Calculated results with some random noise added

[approximate HSE06] HfZrO4 in Pc, complex of Sc on the Hf sublattice and interstitial H at nearest-neighbour separation, an ordered alloy: binding energy for E_F pinned at mid-gap = 0.48 eV
[approximate HSE06] wurtzite GaN, complex of one S atom in place of a host N atom and Si on the Ga sublattice at nearest-neighbour separation: binding energy in the neutral charge state = -0.7 eV
[approximate HSE06] zinc-blende ZnTe, Ta_i with charge +2, unpaired electrons: 3 (remark: The search reached its limit of time before it had tried every likely hop, so a lower path is likelier than usual; If the spin changes on the way, to 1 unpaired electrons, the barrier in r2SCAN could be as low as 1.74 eV): kinetic barrier to long-range diffusion (in all three dimensions) = 1.68 eV
[approximate HSE06] rutile GeO2, vacancy left by a missing Ge atom and substitutional Sb on the Ge site on neighbouring sites (remark: the host may rearrange around Sb_Ge–v_Ge(0); the host may rearrange around v_Ge(-1); v_Ge can rearrange into a lower defect): pair binding energy at total charge 0 = 0.85 eV
[approximate HSE06] beta-Ga2O3 in C2/m, Hf on Ga's site next to N on O's site: stabilization energy of the pair in Hf_Ga(+1) + N_O(+1) → Hf_Ga–N_O(+2) = -1.19 eV
[approximate HSE06] diamond cubic Si in Fd-3m, vacant Si site beside a Sn_Si substitution (remark: the host may rearrange around v_Si(-2)): binding energy (positive if they attract) (Sn_Si(0) + v_Si(-2) → Sn_Si–v_Si(-2)) = 1.08 eV
[approximate r2SCAN] AlN in P63mc, Al-site In with an adjacent Al vacancy in the -3 charge state, wurtzite: migration barrier (within the (0 0 1) plane) = 3.11 eV
[approximate HSE06] monoclinic HfO2, substitutional Ba on the Hf site immediately neighbouring Cu at an interstitial site: -1/-3 thermodynamic level (from VBM) = 5.65 eV
[approximate HSE06] 4H-SiC in P63mc, S on C's site next to Sc on Si's site: binding energy (positive if they attract) (S_C(+2) + Sc_Si(-1) → S_C–Sc_Si(+1)) = 1.57 eV
[approximate HSE06] α-Al2O3, La on Al's site next to Ti on Al's site: energy released by the reaction La_Al(0) + Ti_Al(+1) → La_Al–Ti_Al(+1) = 0.19 eV
[approximate HSE06] bixbyite In2O3, zinc in place of one indium atom beside gallium replacing an indium atom (remark: the host may rearrange around Ga_In–Zn_In(+1); the host may rearrange around Zn_In(+1)): fixed-charge binding energy for Ga_In(0) + Zn_In(+1) → Ga_In–Zn_In(+1) = -0.23 eV
[approximate HSE06] cassiterite (SnO2), N substituting for O immediately neighbouring F on the O sublattice: complex binding energy, F_O(+1) + N_O(0) → F_O–N_O(+1) = 0.25 eV
[approximate r2SCAN] GaP, Zn(Ga) diffusing via V(Ga) carrying total charge -4, zinc-blende (remark: The guest and the vacancy have formal charges of one sign, so they may repel, and be kept together only by the definition): hopping barrier for long-range diffusion (in all three dimensions) = 1.91 eV
[approximate HSE06] α-quartz SiO2, nearest-neighbour configuration of substitutional Al on the Si site and the Cu_i defect: E_B (neutral) = 6.88 eV
[approximate HSE06] hafnon, HfSiO4, F_O-F_O complex (remark: F_O–F_O(0) has rearranged away from the named sites; the host may rearrange around F_O–F_O(0); the host may rearrange around F_O(-1)): complex binding energy for total charge 0 = 1.16 eV
[approximate HSE06] wurtzite ZnO, complex of Li replacing a Zn atom and a H interstitial (remark: Li_Zn probably holds its hole too weakly here): binding energy (positive if they attract) (Li_Zn(-1) + H_i(+1) → Li_Zn–H_i(0)) = 0.85 eV
[approximate HSE06] B1 MgO, Al on Mg's site next to Li on Mg's site: binding energy (positive if they attract) (Fermi level at mid-gap) = -0.03 eV
[approximate HSE06] SiGe, ordered as zinc blende (the real alloy is random), 1NN complex of the V_Si defect with the P_Si substitutional defect (remark: P_Si–v_Si(+1) can rearrange into a lower defect; P_Si–v_Si can rearrange into a lower defect; at or just beyond a band edge in HSE06): ε(+2/+1) − E_V = 0.39 eV
[approximate r2SCAN] MoS2, Br interstitial [+1], bulk 2H (remark: The test that the top is a first-order saddle didn't settle): rate-limiting migration barrier (within the (0 0 1) plane) = 0.4 eV
[approximate HSE06] bixbyite Y2O3, H atom at an interstitial site paired with an O_i interstitial: defect-pair binding energy for H_i(+1) + O_i(-2) → H_i–O_i(-1) = 0.53 eV